At the ML-HSE06 + SOC level, the junction between Ga₀.₁₂₅In₀.₈₇₅P and Zn₀.₆₂₅Cd₀.₃₇₅S₀.₀₆₂₅Se₀.₉₃₇₅ on a (001) InP substrate (remark: this method failed a lab check) shows an electron barrier from In₀.₈₇₅Ga₀.₁₂₅P into Zn₀.₆₂₅Cd₀.₃₇₅S₀.₀₆₂₅Se₀.₉₃₇₅ of 0.04 eV. At the ML-HSE06 + SOC level, the junction between In₀.₃₁₂₅Al₀.₅₆₂₅Ga₀.₁₂₅P and ZnSe₀.₆₂₅S₀.₃₇₅ on a (001) In₀.₄₃₇₅Ga₀.₅₆₂₅P substrate (remark: this method failed a lab check) shows an electron barrier from In₀.₃₁₂₅Al₀.₅₆₂₅Ga₀.₁₂₅P into ZnS₀.₃₇₅Se₀.₆₂₅ of 0.03 eV.